Machine-learning estimates, not calculations

surrogate HSE06 predicts that a N vacancy beside S at a N site in wurtzite GaN has a neutral binding energy of 1.04 eV.